ML-r2SCANh predicts that WRb2Br6 (#225) has a low-frequency dielectric constant of 6.25.

ML-r²SCAN gives Li2SrSiS4 (I-42m) a low-frequency dielectric constant of 9.1.

ML-r2SCAN0 predicts that Hf3Sr2O8 (#12) has a low-frequency dielectric constant of 12.8.

ML-r²SCAN predicts that Hf2CuO5 (#2) has a low-frequency dielectric constant of 16.9.